Task: estimate the ML-r2SCAN meta-GGA result for largely disordered ZnAl on amorphous Al2O3 (remark: a learned potential made the glass).
Answer: unrelaxed work of separation 1.7 J/m2

Task: estimate the ML-r2SCAN meta-GGA result for crystalline Ti3Mn on amorphous HfO2 with 2 O/nm² between them (remark: a learned potential made the glass).
Answer: unrelaxed work of separation 4.2 J/m2

Q: What does ML-r2SCAN meta-GGA give for Sc2PdTa (Pna21)?
A: The plasma energy is 2.2 eV.

Task: estimate the ML-GGA-PBEsol result for AlCu3S4 (I-42m, no. 121).
Answer: electrical resistivity at 300 K 32 μΩ-cm

Task: estimate the ML-r²SCAN with HSE06 band edges result for a La atom occupying a Ca lattice site in Al2Ca3P4 (C2/c, no. 15) (at the chemical potential limit most favorable to the defect) (remark: further charges may be stable).
Answer: formation energy with the Fermi level at midgap 0.3 eV

Task: estimate the ML model of a dielectric-dependent hybrid + spin-orbit coupling result for the β-(AlxIn1−x)2O3 (x = 0.75)/β-(AlxGa1−x)2O3 (x = 0.75) heterojunction on β-AlIn0.25Ga0.75O3(010) (remark: this method failed a lab check).
Answer: valence band discontinuity ΔEv (positive if higher in β-Al1.5In0.5O3) -0.1 eV

Q: What does ML-HSE06 hybrid DFT give for FeHgAg2F7 (C2/c, no. 15)?
A: The predicted band-gap energy is 2.6 eV.

Task: estimate the ML model of a learned potential result for amorphous Se64S21As11Ga4.
Answer: mass density ρm 3.7 g/cm³